# Properties predicted by machine learning for known or invented materials (not first-principles results)

## K₂O₂ [Immm]
ML-r2SCAN meta-GGA results
valence-band hole effective mass: 3.9 m_0

## Ba₂NP₄ [Pbca]
ML-r2SCAN meta-GGA results
valence-band hole effective mass: 2.21 m_0